In0.6875Al0.1875Ga0.125As0.6875P0.3125/In0.5625Al0.4375As on InP(001) was studied in ML-HSE06+SOC (remark: this method failed a lab check), where its ΔEv (first layer relative to the second layer) equals 0.02 eV. the Ga0.5In0.5P/GaSb0.125As0.875 heterojunction, pseudomorphic on GaAs(001) was studied in ML-HSE06+SOC (remark: this method failed a lab check), where its ΔEv (first layer relative to the second layer) equals -0.68 eV. the InP0.8125As0.1875/GaSb0.3125As0.6875 heterojunction, pseudomorphic on InP(001) was studied in ML-HSE06+SOC (remark: this method failed a lab check), where its ΔEv (first layer relative to the second layer) equals -0.64 eV. the Ga0.9375Al0.0625Sb/In0.3125Ga0.6875As0.25Sb0.75 heterojunction, pseudomorphic on InAs(001) was studied in ML-HSE06+SOC (remark: this method failed a lab check), where its ΔEv (first layer relative to the second layer) equals 0.04 eV. Within ML-HSE06+SOC, the CdS/Mg0.3125Hg0.6875S heterojunction, pseudomorphic on InAs(001) (remark: this method failed a lab check) is found to have a ΔEv (first layer relative to the second layer) of -0.31 eV. Within ML-HSE06+SOC, the Cd0.5Zn0.5Se/In0.4375Al0.5Ga0.0625As0.6875P0.3125 heterojunction, pseudomorphic on GaP(001) (remark: this method failed a lab check) is found to have a ΔEv (first layer relative to the second layer) of -0.51 eV. the In0.0625Ga0.9375As0.8125P0.1875/Ga0.8125Al0.1875As heterojunction, pseudomorphic on GaAs(001) was studied in ML-HSE06+SOC (remark: this method failed a lab check), where its ΔEv (first layer relative to the second layer) equals 0.05 eV. AlP0.8125Sb0.1875/Al0.4375Ga0.5625As on GaAs(001) was studied in ML-HSE06+SOC (remark: this method failed a lab check), where its ΔEv (first layer relative to the second layer) equals -0.20 eV. Within ML-HSE06+SOC, the Al0.1875In0.8125Sb/In0.75Al0.25As0.125Sb0.875 heterojunction, pseudomorphic on In0.25Ga0.75As(110) (remark: this method failed a lab check) is found to have a ΔEv (first layer relative to the second layer) of 0.17 eV. Within ML-HSE06+SOC, In0.125Al0.875P/In0.125Al0.875As0.625P0.375 on AlP(001) (remark: this method failed a lab check) is found to have a ΔEv (first layer relative to the second layer) of -0.49 eV. Within ML-HSE06+SOC, the Ge/Ge0.1875Si0.8125 heterojunction, pseudomorphic on Ge(110) (remark: this method failed a lab check) is found to have a ΔEv (first layer relative to the second layer) of 0.47 eV. AlAs0.0625P0.9375/GaP on GaAs0.75P0.25(001) was studied in ML-HSE06+SOC (remark: this method failed a lab check), where its ΔEv (first layer relative to the second layer) equals -0.59 eV.